Rough figures, taken from calculations and perturbed at random

We ran approximate hybrid DFT (HSE06) on B_i diffusion in bulk 2H-MoS2 (space group P63/mmc) (q = +1) and found that its ΔE_m for migration in the (0 0 1) plane is 0.38 eV. When Cu_i diffusion in fluorite-type CaF2 (space group Fm-3m) (q = +1) is calculated with approximate hybrid DFT (HSE06), the 3D migration barrier is 1.89 eV. We ran approximate hybrid DFT (HSE06) on F_i diffusion in rutile TiO2 (space group P42/mnm) (q = +1) (remark: At the highest saddle the closed shell isn't the lowest electronic state) and found that its migration energy (E_m) parallel to [1 -1 0] is 3.31 eV. We ran approximate hybrid DFT (HSE06) on Sn_i diffusion in corundum Al2O3 (space group R-3c) (q = 0) (remark: In r2SCAN a form with the displaced host atom further from the guest, or the host further rearranged, lies up to 0.4 eV below the lowest compact form) and found that its 3D migration barrier is 2.03 eV. We ran approximate DFT (r2SCAN) on Zr migration by the interstitial mechanism in SiC (space group F-43m) (3C, charge +4) (remark: In r2SCAN a form with the displaced host atom further from the guest, or the host further rearranged, lies up to 0.5 eV below the lowest compact form) and found that its 3D migration barrier is 3.16 eV. When Mo_i diffusion in zinc-blende ZnSe (space group F-43m) (q = +1, unpaired electrons: 1) is calculated with approximate DFT (r2SCAN) (remark: The search reached its limit of time before it had tried every likely hop, so a lower path is likelier than usual; If the spin changes on the way, to 3 unpaired electrons, the barrier in r2SCAN could be as low as 0.98 eV; If the spin changes on the way, to 5 unpaired electrons, the barrier in r2SCAN could be as low as 0.67 eV), the 3D migration barrier is 0.87 eV. When Ni_i diffusion in zinc-blende GaAs (space group F-43m) (q = 0) is calculated with approximate DFT (r2SCAN), the 3D migration barrier is 0.26 eV. We ran approximate DFT (r2SCAN) on Cr_i diffusion in bulk 2H-WSe2 (space group P63/mmc) (q = +1, unpaired electrons: 5) and found that its ΔE_m for migration in the (0 0 1) plane is 0.43 eV. When Mo_i diffusion in rhombohedral LaAlO3 (space group R-3c) (q = +2, unpaired electrons: 4) is calculated with approximate hybrid DFT (HSE06) (remark: If the spin changes on the way, to 2 unpaired electrons, the barrier in r2SCAN could be as low as 0.89 eV; If the spin changes on the way, to 2 unpaired electrons, the barrier in HSE06 could be as low as 0.89 eV; If the spin changes on the way, to 0 unpaired electrons, the barrier in r2SCAN in the smaller cell could be as low as 1.03 eV; In r2SCAN, in the smaller cell, this record's own spin lies at only 1.24 eV at the highest saddle of the path with 0 unpaired electrons), the 3D migration barrier is 1.73 eV. We ran approximate DFT (r2SCAN) on Zr migration by the interstitial mechanism in GaP (space group F-43m) (zinc-blende, charge +1, unpaired electrons: 3) (remark: If the spin changes on the way, to 1 unpaired electrons, the barrier in r2SCAN could be as low as 1.49 eV; If the spin changes on the way, to 1 unpaired electrons, the barrier in HSE06 could be as low as 1.59 eV) and found that its 3D migration barrier is 1.77 eV. We ran approximate DFT (r2SCAN) on migration of the In_Au–V_Au pair in fcc Au (space group Fm-3m) and found that its 3D migration barrier is 0.73 eV. We ran approximate hybrid DFT (HSE06) on H migration by the interstitial mechanism in La2O3 (space group P-3m1) (hexagonal, charge +1) and found that its ΔE_m for migration in the (0 0 1) plane is 0.52 eV. When W_i diffusion in wurtzite BeO (space group P63mc) (q = +2, unpaired electrons: 2) is calculated with approximate DFT (r2SCAN), the ΔE_m for migration in the (0 0 1) plane is 1.74 eV.